Approximate values: calculated results with some random noise added.

Estimated metastable E_CBM - E(-1/-2) for a defect pair of Ga incorporated on the Hf sublattice and Ga incorporated on the Hf sublattice (Ga_Hf–Ga_Hf) in monoclinic ordered Hf₀.₅Zr₀.₅O₂ (Pc, monoclinic, compositionally ordered alloy) (approximate HSE06): 4.21 eV.
The E(+2/+1) - E_VBM obtained with approximate HSE06 for N on O's site next to a vacancy of O in beta-Ga2O3 (C2/m) is about 1.1 eV.
Turning to the Si(110)–VSi₂ interface (remark: this method failed its lab check), the approximate r2SCAN with HSE06 band edges p-type Schottky barrier amounts to 0.65 eV.
Method: approximate HSE06; property: E(+1/0) - E_VBM; structure: Y incorporated on the Ti sublattice (Y_Ti) in anatase titanium dioxide (remark: the host may rearrange around Y_Ti(+1)); value: 0.9 eV.
Our approximate HSE06 estimate of the pairing energy for O_N⁺¹ + Hᵢ⁺¹ ⇌ (O_N-Hᵢ)⁺² (isolated defects minus complex) for O on N's site next to interstitial H in β-Si3N4 (P63/m) is -0.73 eV.
Evaluating the n-type Schottky barrier for Ir(001) on Si3N4(0001) (α-silicon nitride structure) with approximate r2SCAN+rVV10 with HSE06 band edges gives about 4.3 eV.
For a system consisting of the Al₀.₂₅Ga₀.₇₅N/GaN(0001) interface, the approximate HSE06 CBM of Al₀.₂₅Ga₀.₇₅N relative to GaN is about 0.33 eV.
The CBM of the film relative to the substrate that approximate r2SCAN+rVV10 with HSE06 band edges assigns to the rhombohedral KLaTe₂(101̄4)/cubic InP(110) heterointerface is about 0.57 eV.
With the approximate r2SCAN functional, the GB segregation energy at the energetically preferred site for Ni-doped Co at 400 K works out to -0.10 eV.
Property: CBM of the film relative to the substrate; system: the hexagonal BeO(101̄0)/rhombohedral RhF₃(112̄0) heterointerface; approximate r2SCAN+rVV10 with HSE06 band edges value: 5.90 eV.
Going by approximate r2SCAN+rVV10 with HSE06 band edges, the CBM of the film relative to the substrate for the monoclinic ScTaO₄(110)/cubic PbSe(110) heterointerface should be 1.8 eV.
In the approximate r2SCAN+rVV10 with HSE06 band edges description of 1L-BiClTe/1L-MgPSe₃, the CBM of the top layer relative to the bottom layer is about -0.7 eV.
Approximate r2SCAN+rVV10 with HSE06 band edges | the tetragonal Ag₂BaGeS₄(001)/cubic RbCaF₃(100) heterointerface | CBM of the film relative to the substrate | -1.7 eV
